LuAgTe2 in P3m1
functional: an ML model of an optimally tuned hybrid with spin-orbit coupling
predicted band gap: 1.83 eV